A fitted model's guesses.

Compound & Space group & System & Method & Remark & Transition level ε(0/-1) measured from the VBM [eV] \\
\hline
InSiP3 & Pnma & Ge_P & ML-HSE06 & further charges may be stable & 0.01 \\
CdFe4Sb4Se & R3m & V_Cd & ML-HSE06 & further charges may be stable & 0.24 \\
Cs3Ba2Na3I4O15 & C2 & F_O & ML-HSE06 & further charges may be stable & 2.69 \\
MgAs4 & P41212 & Si_As & ML-HSE06 & further charges may be stable & 0.24 \\
LiNbO3 & R-3 & H_i & ML-DD-RSH-CAM & further charges may be stable & 5.52 \\
YWN3 & P21/m & interstitial H & ML-r²SCAN with HSE06 band edges & further charges may be stable & 2.48 \\
Be2Ge2As3P & C2 & Dy on Ge's site & ML-HSE06 & further charges may be stable; 4f levels left out & 0.07 \\
Cu2CdSnS4 & I-42m & Ti_Sn & ML-r²SCAN with HSE06 band edges & further charges may be stable & 1.04 \\
MgCdTeSe & R3m & Co_Mg & ML-HSE06 & further charges may be stable & 1.53 \\
Gd2W3O12 & Pbcn & W_i & ML-HSE06 & further charges may be stable & 5.08 \\
Ta2Pd3Se8 & Pbam & N_Se & ML-HSE06 & further charges may be stable & 0.47 \\
YTaS4 & C2/c & Fe_Ta & ML-r²SCAN with HSE06 band edges & further charges may be stable & 0.86 \\
BeCdSi2B4As2P6 & P-1 & V_Cd & ML-r²SCAN+rVV10 with HSE06 band edges & further charges may be stable & 0.17 \\
Sr2Bi2O5 & P21/m & Cl_O & ML-r²SCAN with HSE06 band edges & further charges may be stable & 2.91 \\
SnTe2 & P21/c & V_Te & ML-r²SCAN+rVV10 with HSE06 band edges & further charges may be stable & 0.89 \\
SrGeSi3O9 & P-6c2 & Al_Si & ML-HSE06 & further charges may be stable & 1.03 \\
Na3SbO3 & I-43m & Cr on Sb's site & ML-DD-RSH-CAM & further charges may be stable & 4.12 \\
ZrF4 & P21/c & Nb_Zr & ML-r²SCAN with HSE06 band edges & further charges may be stable & 7.63 \\
RbBa3TaO6 & R-3c & V_Rb & ML-r²SCAN with HSE06 band edges & further charges may be stable & 1.05 \\
V2O5 & P4 & O_i & ML-HSE06 & further charges may be stable & 2.15 \\
Hf2N2Se & P63/mmc & Ag_Hf & ML-HSE06 & further charges may be stable & 0.06 \\
Sr2Sn & Pnma & C_Sn & ML-HSE06 & further charges may be stable & 0.57 \\
CdZnGe2P4 & I-4 & Co_Zn & ML-DD-RSH-CAM & further charges may be stable & 1.33 \\
GaIn4P5 & Imm2 & Mg_Ga & ML-r²SCAN with HSE06 band edges & further charges may be stable & 0.03 \\
alarsite (AlAsO4) & - & C_As & ML-DD-RSH-CAM & further charges may be stable & 4.57 \\
ScVO4 & Cmcm & Mg_Sc & ML-r²SCAN with HSE06 band edges & further charges may be stable & 0.99 \\
CsBF4 & Pnma & Be_B & ML-r²SCAN with HSE06 band edges & further charges may be stable & 3.99 \\
InAl7N8 & Cm & Mg on Al's site & ML-r²SCAN with HSE06 band edges & further charges may be stable & 0.86 \\
KSnPS4 & P21/c & Sb_Sn & ML-r²SCAN with HSE06 band edges & further charges may be stable & 1.70 \\
Al4B6O15 & R3 & B on Al's site & ML-r²SCAN with HSE06 band edges & further charges may be stable & 6.35 \\
HgGa4As4Se & R3m & Br_Se & ML-r²SCAN+rVV10 with HSE06 band edges & further charges may be stable & 1.03 \\
BaMg2WN4 & P3121 & W on Ba's site & ML-r²SCAN with HSE06 band edges & further charges may be stable & 3.22 \\